Estimated by a model fitted to DFT

According to surrogate HSE06, a complex of Be substituting for Hf and Lu in place of one Hf atom in HfO2 (Pca21) has an energy lowering upon pairing, Be_Hf(+1) + Lu_Hf(0) → Be_Hf–Lu_Hf(+1) of 1.21 eV.

According to estimated HSE06, a complex of a Mg_Si substitution and sulfur on the carbon site in 4H-SiC has a binding energy when E_F lies at the valence band's top of 0.86 eV.

According to surrogate HSE06, Ag occupying one Ga site directly beside one Li atom in place of a host Ga atom in wurtzite GaN (P63mc) has a pair binding energy (Ag_Ga(-2) + Li_Ga(-2) → Ag_Ga–Li_Ga(-4)) of -1.78 eV.

At the ML-predicted HSE06 level, Cl on the O sublattice paired with the S-on-O substitution at nearest-neighbour distance in monoclinic ZrO2 (P21/c) shows a reaction energy gain for Cl_O(+1) + S_O(+2) → Cl_O–S_O(+3) of 0.27 eV.

According to ML-HSE06, the In_B-W_B complex in hexagonal BN has a binding energy (positive if they attract) (In_B(-1) + W_B(-1) → In_B–W_B(-2)) of 0.96 eV.

At the surrogate HSE06 level, gold in place of one silicon atom paired with a nickel interstitial in silicon shows a reaction energy gain for Au_Si(-1) + Ni_i(0) → Au_Si–Ni_i(-1) of 0.71 eV.

At the estimated HSE06 level, the 1NN complex of an extra O atom between lattice sites with the Be interstitial in α-Al2O3 (R-3c) shows a complex binding energy, Be_i(+2) + O_i(-2) → Be_i–O_i(0) of 2.96 eV.

At the estimated HSE level, lutetium at the gallium position complexed with a vanadium interstitial defect in beta-Ga₂O₃ (C2/m) shows a binding energy (positive if bound) for neutral pair from neutral constituents of 0.22 eV.